Calculated results with some random noise added

crystal; symmetry; case; method; remark; result
α-quartz GeO2; P3121; interstitial K diffusion, 1+ charge state; approximate r²SCAN; -; migration energy barrier along the [0 0 1] direction 0.36 eV
hexagonal La2O3; P-3m1; interstitial P diffusion, 1- charge state; approximate HSE06; -; ΔEm for migration in the (0 0 1) plane 0.79 eV
quartz (SiO2); P3221; Al_Si–H_i; approximate HSE06; -; association energy ((Al_Si-H_i)^{•} formed from Al_Si^{×} + H_i^{•}, energy cost of separating the pair) 0.56 eV
monoclinic ZrO2; -; Mg_Zr–Y_Zr; approximate HSE06; the host may rearrange around Mg_Zr(+1); association energy ((Mg_Zr-Y_Zr)^{×} formed from Mg_Zr^{•} + Y_Zr′, energy cost of separating the pair) 0.85 eV
theta-Al2O3; -; Hf_Al–H_i; approximate HSE06; -; association energy (neutral pair from neutral constituents, energy cost of separating the pair) 4.01 eV
β-Si3N4; -; Si_N–O_i; approximate HSE06; "Si_N–O_i(+3) can rearrange into a lower defect; the host may rearrange around Si_N–O_i(+3); Si_N–O_i(+1) can rearrange into a lower defect; the host may rearrange around Si_N–O_i(+1); Si_N–O_i can rearrange into a lower defect"; E(3+/+) - E_VBM 0.55 eV
zinc-blende InP; F-43m; S on P's site next to a vacancy of In; approximate HSE06; "S_P–v_In can rearrange into a lower defect; v_In can rearrange into a lower defect"; association energy ((S_P-V_In)′′ formed from S_P^{•} + V_In′′′, energy cost of separating the pair) 1.16 eV
Si-I; -; Zn_Si–Cr_i; approximate HSE06; -; association energy ((Zn_Si-Cr_i)′ formed from Zn_Si′′ + Cr_i^{•}, energy cost of separating the pair) 0.99 eV
zinc-blende GaAs; F-43m; Ga on As's site next to In on Ga's site; approximate HSE06; -; association energy ((Ga_As-In_Ga)^{•} formed from Ga_As^{•} + In_Ga^{×}, energy cost of separating the pair) 0.51 eV
bixbyite In2O3; Ia-3; interstitial Br diffusion, 1- charge state; approximate r²SCAN; In r2SCAN a form with the displaced host atom further from the guest, or the host further rearranged, lies up to 0.3 eV below the lowest compact form; barrier to long-range migration in three dimensions 1.36 eV
anatase TiO2; -; Nb_Ti–Y_Ti; approximate HSE06; "the host may rearrange around Nb_Ti–Y_Ti(+2); the host may rearrange around Y_Ti(+1)"; association energy ((Nb_Ti-Y_Ti)^{••} formed from Nb_Ti^{•} + Y_Ti^{•}, energy cost of separating the pair) -0.23 eV
MgO; Fm-3m; vacancy of Mg next to a vacancy of Mg; approximate HSE06; v_Mg–v_Mg(-4) may not be converged; E(3-/4-) - E_VBM 2.61 eV